# Learned estimates of DFT results

- Al0.375Ga0.625As0.1875Sb0.8125/Zn0.5625Cd0.4375Te on InP(110): ML-HSE06 + SOC (remark: this method failed a lab check) E$_{c}$(second layer) - E$_{c}$(first layer) 0.0 eV